To the reader: each result here is what a machine-learned model estimates the named functional would give, not a calculation or measurement. Some random noise has been added.

Based on surrogate DFT (r2SCAN), the bulk-to-interface segregation energy for As substituting for Ge at the C₄₉-TiSi₂/Ge(111) interface (remark: an idealized interface) is estimated at -1.78 eV.
The surrogate hybrid DFT (HSE06) data give the association energy (neutral pair from neutral constituents, energy cost of separating the pair) for interstitial Al next to interstitial S in cubic Sc2O3 (Ia-3) as about 5.9 eV.
The pair binding energy (neutral charge states, negative if unbound) that surrogate hybrid DFT (HSE06) assigns to a pair of adjacent defects in single-layer MoS₂ comprising Pd occupying one Mo site and an extra Ti atom on the monolayer is 4.64 eV.
Result for the hydrogen–nickel complex (H_Ge–Ni_Ge) in diamond-cubic Ge (Fd3̄m), surrogate hybrid DFT (HSE06) level, binding energy (positive if they attract) (between neutral defects): 1.2 eV.
According to surrogate hybrid DFT (HSE06), the binding energy (neutral defects, > 0 is attractive) for Te on Ge's site next to interstitial Al in diamond-cubic Ge (Fd-3m) equals 0.88 eV.
Result for a nearest-neighbor Alᵢ–Ca_Ti pair in rutile (titania), surrogate hybrid DFT (HSE06) level, Eb (> 0 is attractive) for neutral defects: about 4.5 eV.
Q: What is the surrogate DFT (r2SCAN) relaxed work of separation for an overlayer of In(101) on N-terminated Ta₂N(1̄21̄1) (ε-Fe2N type) with Si at a coverage of 0.82 ML at the buried interface (remark: not checked against measurements)? A: 0.73 J/m^2.
The predicted neutral-interstitial binding energy for the Ru interstitial attached to a dopant-vacancy complex of composition N3V in diamond cubic silicon, using surrogate hybrid DFT (HSE06), is 2.13 eV.
The binding energy E_b (> 0 is attractive) for neutral pair from neutral constituents obtained with surrogate hybrid DFT (HSE06) for Al in an interstitial position next to Zn in an interstitial position in diamond-cubic Ge is about 1.2 eV.
The E_bind for neutral pair from neutral constituents (> 0 is attractive) for Nb on Ge's site next to interstitial Fe in zinc-blende SiGe (F-43m, an ordered alloy), according to surrogate hybrid DFT (HSE06), is about 1.7 eV.
The surrogate hybrid DFT (HSE06) value of the binding energy (positive if they attract) (between neutral defects) for Te on N's site next to interstitial S in wurtzite GaN (P63mc) is about 2.31 eV.
The surrogate DFT (r2SCAN) result for the energy of segregation (dopant at the optimal interface site minus dopant in the semiconductor) of an extra Al atom between lattice sites at the interface between a-Hf₀.₇Ga₀.₃O₁.₈₅ and SiGe₃(001) (remark: an idealized interface; a learned potential made the glass) is -5.3 eV.
In the case of Cu at an interstitial site trapped by a complex of one vacancy and two As on adjoining lattice sites in diamond cubic Si (Fd-3m) (remark: all defects neutral), the binding energy of the added interstitial from surrogate hybrid DFT (HSE06) is 3.37 eV.
According to surrogate hybrid DFT (HSE06), the binding energy (positive if they attract) (between neutral defects) for the complex formed by a Hf interstitial and P replacing C (Hf_{i}–P_{C}) in 4H-silicon carbide (#186) equals 0.7 eV.
